Machine-learning estimates, not calculations

Compound	Symmetry	Case	Theory	Migration barrier [eV]
HfO2	Pca21	As_int carrying total charge +1, polar orthorhombic	ML-HSE06	1.27